# Values estimated by a neural network for materials that may not exist (not simulated directly)

Crystal; Theory; Work per unit area to rigidly separate the interface [J m⁻²]
Bi₂Te₃ monolayer supported on Ru(101̄1); ML-r2SCAN+rVV10; 2.98
h-BN monolayer supported on Mg(0001); ML-r2SCAN+rVV10; 0.19
HfS₂ monolayer supported on Mg(101̄0); ML-r2SCAN+rVV10; 0.83
MoSe₂ monolayer supported on Zr(0001); ML-r2SCAN+rVV10; 2.21
monolayer α-In2Se3 (tetrahedral In down) on TiN(100); ML-r2SCAN+rVV10; 0.57
MoSSe monolayer (Se side down) supported on RhTe₂; ML-r2SCAN+rVV10; 0.32
BiOBr monolayer supported on As(0001); ML-r2SCAN+rVV10; 0.24
BiOBr monolayer supported on TaC(100); ML-r2SCAN+rVV10; 0.47
WS₂ monolayer supported on Mg(0001); ML-r2SCAN+rVV10; 0.46
monolayer PbI2 on W(100); ML-r2SCAN+rVV10; 2.56
ZrSe₂ monolayer supported on Td-MoTe₂; ML-r2SCAN+rVV10; 0.27
MoTe₂ monolayer supported on Bi(0001); ML-r2SCAN+rVV10; 0.30
arsenene monolayer supported on Pt(111); ML-r2SCAN+rVV10; 1.91
ZrS₂ monolayer supported on Hf(0001); ML-r2SCAN+rVV10; 3.24
SnSe monolayer supported on CoSi₂(111); ML-r2SCAN+rVV10; 0.94
phosphorene monolayer supported on Al(111); ML-r2SCAN+rVV10; 0.70
SnO monolayer supported on Mg(101̄0); ML-r2SCAN+rVV10; 0.37
HfSe₂ monolayer supported on TiN(110); ML-r2SCAN+rVV10; 1.35
h-BN monolayer supported on TiN(100); ML-r2SCAN+rVV10; 0.41
MoSi₂N₄ monolayer supported on NbC(100); ML-r2SCAN+rVV10; 0.46
Bi₂Se₃ monolayer supported on W(111); ML-r2SCAN+rVV10; 4.62
ZrS₂ monolayer supported on Zr(101̄0); ML-r2SCAN+rVV10; 3.34
InSe monolayer supported on AuIn₂(111); ML-r2SCAN+rVV10; 0.34
antimonene monolayer supported on Au(110); ML-r2SCAN+rVV10; 1.13